Machine-learning estimates, not calculations

At the estimated r2SCAN+rVV10 level, Sm2O2Te (101) deposited on BaTiF6 (10-10) shows an ideal work of separation (W_sep) of 0.64 J m-2.
At the estimated r2SCAN+rVV10 level, ZrNi3 (10-11) deposited on CaMoO4 (101) (remark: this method failed a lab check: work of separation) shows an ideal work of separation (W_sep) of 2.02 J m-2.
According to estimated r2SCAN+rVV10, LaPb3 (110) deposited on Ba3As14 (010) (remark: this method failed a lab check: work of separation) has an ideal work of separation (W_sep) of 0.86 J m-2.
At the estimated r2SCAN+rVV10 level, Ibam Ti6Ge5(011) on R-3m KSmS2(10-14) (remark: this method failed a lab check: work of separation) shows an ideal work of separation (W_sep) of 1.25 J m-2.
According to estimated r2SCAN+rVV10, CuAl (11-2) deposited on IrSi (010) has an ideal work of separation (W_sep) of 3.34 J m-2.
At the estimated r2SCAN+rVV10 level, SrCaGe (001) deposited on MgI2 (0001) shows an ideal work of separation (W_sep) of 0.28 J m-2.
According to estimated r2SCAN+rVV10, I4/mmm Pa(110) on R-3 La4Ti3O12(0001) (remark: this method failed a lab check: work of separation) has an ideal work of separation (W_sep) of 2.83 J m-2.
At the estimated r2SCAN+rVV10 level, P63/mmc Tc(10-10) on P63mc AlN(11-20) (remark: this method failed a lab check: work of separation) shows an ideal work of separation (W_sep) of 2.52 J m-2.
According to estimated r2SCAN+rVV10, HfMo2 (110) deposited on LiBr (100) (remark: this method failed a lab check: work of separation) has an ideal work of separation (W_sep) of 0.84 J m-2.
At the estimated r2SCAN+rVV10 level, LaH2 (110) deposited on FeAs2 (010) (remark: this method failed a lab check: work of separation) shows an ideal work of separation (W_sep) of 1.37 J m-2.
At the estimated r2SCAN+rVV10 level, a film of La (111) on Si-ended 312 MAX-type Ti3SiC2 (0001) (remark: this method has passed no lab check, and failed one on pairs that react) shows a separation work of 3.31 J m-2.
At the estimated r2SCAN+rVV10 level, CaGa4O7 (100) deposited on monoclinic Ga2O3 (100) shows an ideal work of separation (W_sep) of 1.41 J m-2.
At the estimated r2SCAN+rVV10 level, a film of Ce (111) on δ-MoN-type MoN (10−11) (remark: this method has passed no lab check, and failed one on pairs that react) shows a separation work of 3.45 J m-2.
At the estimated r2SCAN+rVV10 level, C2/c ZnSiO3(100) on P-3c1 Mg4Nb2O9(0001) shows an ideal work of separation (W_sep) of 2.27 J m-2.
At the estimated r2SCAN+rVV10 level, tetragonal MoO2 (100) deposited on Mo5Ge3 (110) shows an ideal work of separation (W_sep) of 2.48 J m-2.
At the estimated r2SCAN+rVV10 level, ThNi2 (10-10) deposited on AlNbO4 (001) (remark: this method failed a lab check: work of separation) shows an ideal work of separation (W_sep) of 1.62 J m-2.
According to estimated r2SCAN+rVV10, I4/mmm Pt2Si(101) on Fm-3m Rb2PtCl6(111) (remark: this method failed a lab check: work of separation) has an ideal work of separation (W_sep) of 0.65 J m-2.
At the estimated r2SCAN+rVV10 level, a film of Ba (110) on K2NiF4-type Sr2TiO4 (001) (remark: this method failed a lab check: a work of adhesion's change between two substrates) shows a separation work of 0.69 J m-2.
According to estimated r2SCAN+rVV10, Ag3Sn (100) deposited on Cs2GeF6 (111) (remark: this method failed a lab check: work of separation) has an ideal work of separation (W_sep) of 0.26 J m-2.
According to estimated r2SCAN+rVV10, Fddd TiSi2(010) on I4/mcm Ni2B(211) has an ideal work of separation (W_sep) of 3.6 J m-2.
According to estimated r2SCAN+rVV10, FeB (210) deposited on KMgF3 (100) (remark: this method failed a lab check: work of separation) has an ideal work of separation (W_sep) of 0.65 J m-2.
According to estimated r2SCAN+rVV10, Imm2 Cu2SnTe3(010) on P63mc InN(11-20) (remark: this method failed a lab check: work of separation) has an ideal work of separation (W_sep) of 0.85 J m-2.
According to estimated r2SCAN+rVV10, Fm-3m KCl(100) on P63mc AlN(0001)B has an ideal work of separation (W_sep) of 0.85 J m-2.
According to estimated r2SCAN+rVV10, TiW (111) [bcc (111)] deposited on NaHoS2 (0001) (remark: this method failed a lab check: work of separation) has an ideal work of separation (W_sep) of 1.61 J m-2.
According to estimated r2SCAN+rVV10, Ni3Si (110) deposited on MoC (10-10) has an ideal work of separation (W_sep) of 4.83 J m-2.
At the estimated r2SCAN+rVV10 level, Gd2BiO2 (101) deposited on Sr (0001) shows an ideal work of separation (W_sep) of 1.57 J m-2.
According to estimated r2SCAN+rVV10, TeO2 (101) deposited on AgScO2 (01-12) has an ideal work of separation (W_sep) of 0.65 J m-2.
At the estimated r2SCAN+rVV10 level, a film of Pb (001) on rock salt-type HfC (001) (remark: this method has passed no lab check, and failed one on pairs that react) shows a separation work of 1.05 J m-2.
At the estimated r2SCAN+rVV10 level, PtSn (10-10) deposited on RbSmSe2 (10-11) (remark: this method failed a lab check: work of separation) shows an ideal work of separation (W_sep) of 0.59 J m-2.
At the estimated r2SCAN+rVV10 level, a film of TiAl (101) on B-ended aluminium diboride-type VB2 (0001) (remark: this method has passed no lab check, and failed one on pairs that react) shows a separation work of 4.87 J m-2.
At the estimated r2SCAN+rVV10 level, Pm-3m LaMg(110) on Fm-3m CeO2(110) (remark: this method failed a lab check: work of separation) shows an ideal work of separation (W_sep) of 2.88 J m-2.
According to estimated r2SCAN+rVV10, Cmce Ba5Sb4(100) on Pnma BaCl2(100) has an ideal work of separation (W_sep) of 0.79 J m-2.